Within ML-r²SCAN, Zr8Sc4V4O5 (space group Immm) is found to have a net moment of 0.00 μB/atom. a hexagonal NbAu<sub>2</sub> (11-20)/monoclinic HfO<sub>2</sub> (10-1) stack was studied in ML-r²SCAN+rVV10 with HSE06 band edges (remark: this method failed a lab check), where its hole barrier equals 3.8 eV.